Surrogate-model predictions

According to ML-predicted r2SCAN+rVV10, MnAs(10$\bar{1}$0) [P6$_3$/mmc] on VIr$_3$(100) [Pm$\bar{3}$m] has a W$_{sep}$ of 3.52 J m⁻².

At the ML-predicted r2SCAN+rVV10 level, MgCl$_2$(0001) [P$\bar{3}$m1] on LuNiSb(100) [F$\bar{4}$3m] shows a W$_{sep}$ of 0.41 J m⁻².

According to ML-predicted r2SCAN+rVV10, TiB$_2$(10$\bar{1}$1) [P6/mmm] on Ni$_2$In$_3$(01$\bar{1}$1) [P$\bar{3}$m1] has a W$_{sep}$ of 2.3 J m⁻².

At the ML-predicted r2SCAN+rVV10 level, Rh(001) on Ta-ended Ta2N(0001) (ε-Fe2N structure) (remark: this method has passed no lab check, and failed one on pairs that react) shows a W$_{sep}$ of 7.03 J m⁻².

At the ML-predicted r2SCAN+rVV10 level, MoS$_2$(0001) [P6$_3$/mmc] on InVO$_4$(010) [Cmcm] shows a W$_{sep}$ of 0.35 J m⁻².

According to ML-predicted r2SCAN+rVV10, Pm-3m LiTl(100) on P6/mmm TiB2(10-12) has a W$_{sep}$ of 2.21 J m⁻².

At the ML-predicted r2SCAN+rVV10 level, TiRe(111) [Pm$\bar{3}$m] on Bi$_2$O$_2$Se(101) [I4/mmm] (remark: this method failed a lab check: work of separation) shows a W$_{sep}$ of 3.06 J m⁻².

At the ML-predicted r2SCAN+rVV10 level, Hf$_2$S(0001) [P6$_3$/mmc] on Nb(111) [Im$\bar{3}$m] shows a W$_{sep}$ of 3.71 J m⁻².

At the ML-predicted r2SCAN+rVV10 level, Ti$_2$GaN(0001) [P6$_3$/mmc] on CdSe(100) [F$\bar{4}$3m] (remark: this method failed a lab check: work of separation) shows a W$_{sep}$ of 2.69 J m⁻².

At the ML-predicted r2SCAN+rVV10 level, PdGa(110) [P2$_1$3] on W(100) [Pm$\bar{3}$n] shows a W$_{sep}$ of 4.12 J m⁻².

At the ML-predicted r2SCAN+rVV10 level, P4/mbm Mo3B2(201) on P4/mbm V3B2(100) shows a W$_{sep}$ of 5 J m⁻².

At the ML-predicted r2SCAN+rVV10 level, Pbcn Mo2C(010) on P3121 AlAsO4(01-12) (remark: this method failed a lab check: work of separation) shows a W$_{sep}$ of 2.58 J m⁻².